amorphous Ge33S21Sb9Si17Te20 by ML-r²SCAN+D3 (remark: a learned potential made the glass) → form. energy -0.05 eV atom⁻¹
amorphous Ge59S25Si16 by an ML model of a learned potential → density (d) 3.83 g cm⁻³
Hf2Ni–BP(001) interface by ML-r²SCAN with HSE06 band edges (remark: this method failed a lab check) → φ_Bn 0.91 eV
orthorhombic SrZrGa3Ru2O10 (Pnma, No. 62) by ML-HSEsol → predicted band gap 1.27 eV
rhombohedral Al2O3(01-12) on RbPrSe2(0001) by ML-r²SCAN+rVV10 with HSE06 band edges (remark: 4f levels left out) → band offset VBM(Al2O3) − VBM(RbPrSe2) -5.73 eV
amorphous Al58Pt42 oxide by ML-r²SCAN+rVV10 (remark: a learned potential made the glass) → energy of formation from the elements -2.40 eV atom⁻¹
W alloyed with H (T = 700 K) by ML-r2SCAN → grain boundary segregation free energy -1.40 eV
La2Ti3N6 (P-1) by ML-r2SCAN → predicted band gap 1.19 eV